Machine-learning estimates, not calculations

1. film of Au(111) on ScN(001) (rock salt type): ML-predicted r²SCAN+rVV10 (remark: this method failed its lab check) work of separation 1.19 J/m²
2. monoclinic Co2Al9(101)/tetragonal Cu2CdSiTe4(103) interface: ML-predicted r²SCAN+rVV10 (remark: this method failed a lab check: work of separation) work of separation 1.34 J/m²